These calculated values have been blurred a little, so none is exact.

Note on Na in the Mo matrix (T = 550 K): Gibbs free energy of grain boundary segregation with approximate DFT (r2SCAN) is -1.0 eV.
Method: approximate DFT (r2SCAN); property: Gibbs free energy of grain boundary segregation; structure: Nb in Rh at 650 K; value: about -0.2 eV.
For Tl in the W matrix (T = 900 K), the Gibbs free energy of grain boundary segregation at the approximate DFT (r2SCAN) level of theory is about -1.67 eV.
Going by approximate DFT (r2SCAN), the Gibbs free energy of grain boundary segregation for H in Rh at 750 K should be about -0.41 eV.
For the Gibbs free energy of grain boundary segregation for Ga in Al at 450 K, the approximate DFT (r2SCAN) value is -0.35 eV.
The value we adopt for the approximate DFT (r2SCAN) Gibbs free energy of grain boundary segregation of Pb dissolved in Co (hcp) at 850 K is -0.5 eV.
Q: What is the approximate DFT (r2SCAN) Gibbs free energy of grain boundary segregation for O in the W matrix (T = 700 K)? A: about -2.87 eV.
For I in the Pt matrix (T = 450 K), the approximate DFT (r2SCAN) Gibbs free energy of grain boundary segregation is -1.01 eV.
Checked the approximate DFT (r2SCAN) Gibbs free energy of grain boundary segregation for Ru in the Pt matrix (T = 750 K) and got about 0.21 eV.
Density functional theory with approximate DFT (r2SCAN) puts the Gibbs free energy of grain boundary segregation for Y in Al at 600 K at -1.0 eV.
Based on approximate DFT (r2SCAN), the Gibbs free energy of grain boundary segregation for B in the Ir matrix (T = 650 K) is estimated at -1.6 eV.
Applied to Zr in Ag at 700 K, approximate DFT (r2SCAN) gives the Gibbs free energy of grain boundary segregation as about -0.2 eV.
Checked the approximate DFT (r2SCAN) Gibbs free energy of grain boundary segregation for Pb in the Mo matrix (T = 650 K) and got about -1.3 eV.
The entry for P in Al at 800 K records the approximate DFT (r2SCAN) Gibbs free energy of grain boundary segregation as about -0.57 eV.
At the approximate DFT (r2SCAN) level, the Gibbs free energy of grain boundary segregation for Rh in the Mo matrix (T = 400 K) is about -1.32 eV.
Here the Gibbs free energy of grain boundary segregation for S in the W matrix (T = 750 K) is given by approximate DFT (r2SCAN) as -2.8 eV.
The approximate DFT (r2SCAN) value of the Gibbs free energy of grain boundary segregation for La in the Ti matrix (T = 900 K) is about -0.29 eV.
In approximate DFT (r2SCAN), the Gibbs free energy of grain boundary segregation associated with W in the Pd matrix (T = 600 K) is about -0.28 eV.
